Neural-network predictions for known or invented materials.

formula  theory  remark  electron barrier height [eV]
hexagonal tungsten diboride (0001)/cubic zinc sulfide (111)A interface  ML-r²SCAN+rVV10 with HSE06 band edges  this method failed a lab check  1.3
bcc lithium(111)/orthorhombic Si$_{2}$CN$_{4}$(100) interface  ML-r²SCAN+rVV10 with HSE06 band edges  this method failed a lab check  2.2
CsCl-type TbZn(110)/rock-salt magnesium oxide (100) interface  ML-r²SCAN+rVV10 with HSE06 band edges  this method failed a lab check; 4f levels left out  2.2
I4/mcm CuAl2(110) on C2/m Al2O3(100)  ML-r²SCAN+rVV10 with HSE06 band edges  this method failed a lab check  2.0